Neural-network predictions for known or invented materials

We ran ML-r2SCAN+U on CrMgB3O7 (Cmme, no. 67) and found that its gravimetric heat capacity at constant volume (298 K) is 0.745 kJ/(kg K).
We ran ML-r²SCAN on In2Si (P-62m) and found that its gravimetric heat capacity at constant volume (298 K) is 0.276 kJ/(kg K).